Surrogate-model predictions

Formula; Space group; Case; Functional; Result
monoclinic ZrO2; P21/c; interstitial K atom as a nearest neighbour of an extra Zr atom between lattice sites; estimated HSE06; pair binding energy for a Fermi level at mid-gap -0.42 eV
SiGe, ordered as zinc blende (the real alloy is random); -; Ga on Si's site next to interstitial Cr; ML-estimated HSE06; neutral-state association energy 1.31 eV
alpha-quartz SiO2; -; Fe occupying one Si site paired with Sn substituting for Si at nearest-neighbour distance; estimated HSE06; binding energy (attraction positive) for Fe_Si(+1) + Sn_Si(0) → Fe_Si–Sn_Si(+1) 0.17 eV
hexagonal GeO2; -; substitutional Te on the O site adjacent to H at an interstitial site; estimated HSE06; binding energy evaluated at the host's own trapped hole's level -0.94 eV
bixbyite In2O3; Ia-3; Al replacing an In atom paired with an Y_In substitution; ML-estimated HSE06; pair binding energy (Al_In(0) + Y_In(0) → Al_In–Y_In(0)) 0.05 eV
β-Si3N4; -; substitutional Zr on the Si sublattice beside Ca at a Si site; ML-predicted HSE06; binding energy for E_F pinned at the valence band's top 0.44 eV
germanium; -; C_Ge-Te_Ge complex; ML-estimated HSE06; binding energy for C_Ge(0) + Te_Ge(+2) → C_Ge–Te_Ge(+2) -0.21 eV
hexagonal GaN; -; Nb on Ga's site next to a vacancy of Ga; surrogate HSE06; binding energy for E_F pinned at the valence band's top 0.16 eV
hexagonal La2O3; -; one As atom in place of a host La atom with the I_O substitutional defect as its nearest neighbour; estimated HSE06; binding energy (positive if they attract) (As_La(-4) + I_O(-1) → As_La–I_O(-5)) 1.48 eV
sapphire (Al2O3); -; lanthanum atom occupying an aluminum site paired with a tin atom occupying an aluminum site; ML-HSE06; binding energy with the Fermi level at the conduction band's bottom 0.39 eV
hafnon, HfSiO4; -; sodium substituting for hafnium paired with phosphorus replacing a silicon atom; ML-HSE06; binding energy (positive if they attract) (Na_Hf(-1) + P_Si(+1) → Na_Hf–P_Si(0)) 0.75 eV
wurtzite AlN; -; Sn_Al substitutional defect immediately neighbouring substitutional Br on the N site; ML-estimated HSE06; complex binding energy with E_F at mid-gap -1.39 eV
HfZrO4; Pc; Ga_Hf-La_Hf complex, an ordered alloy; ML-predicted HSE06; neutral complex dissociation energy 1.11 eV
cubic GaP; -; single Ni interstitial and substitutional F on the P site side by side; ML-HSE06; neutral binding energy 0.84 eV
monoclinic HfO2; -; interstitial F beside substitutional Mo on the Hf sublattice; estimated HSE06; binding energy (positive if they attract) (Mo_Hf(-1) + F_i(-1) → Mo_Hf–F_i(-2)) -0.08 eV
wurtzite BeO; -; first-neighbour pair formed by one Mg atom in place of a host Be atom and Cl substituting for O; ML-HSE06; binding energy with the Fermi level at the valence band's top 0.26 eV
crystalline InGaZnO4, with Ga and Zn ordered in rows; -; nearest-neighbour pair of an extra N atom between lattice sites and Ta occupying one Zn site; ML-HSE06; binding energy of the neutral pair 2.04 eV
zincite (ZnO); -; Al occupying one Zn site as a nearest neighbour of a single Ge atom replacing Zn; ML-estimated HSE06; energy released by the reaction Al_Zn(+1) + Ge_Zn(+2) → Al_Zn–Ge_Zn(+3) -0.97 eV
2H-MoS2; -; 1NN complex of the Cu_i defect with a single W atom replacing Mo; ML-predicted HSE06; reaction energy gain for W_Mo(0) + Cu_i(+1) → W_Mo–Cu_i(+1) -0.02 eV
ZB GaAs; -; Hf occupying one Ga site directly beside a single Si atom replacing Ga; ML-HSE06; energy lowering upon pairing, Hf_Ga(+1) + Si_Ga(+1) + e⁻ → Hf_Ga–Si_Ga(+1) -0.24 eV
Si-I; -; Pd_Si substitutional defect in the first coordination shell of substitutional Zn on the Si site; ML-predicted HSE06; energy lowering upon pairing, Pd_Si(+1) + Zn_Si(-1) → Pd_Si–Zn_Si(0) 1.93 eV
4H-SiC; P63mc; substitutional Cu on the C site immediately neighbouring substitutional As on the Si site; estimated HSE06; binding energy at E_F = the valence band's top 0.18 eV
rutile SnO2; P42/mnm; Si on Sn's site next to interstitial Li; surrogate HSE06; equilibrium binding energy at the conduction band's bottom 0.35 eV
anatase TiO2; -; phosphorus dopant on an oxygen site paired with a vanadium interstitial; ML-HSE06; binding energy (positive if they attract) (between neutral defects) 1.71 eV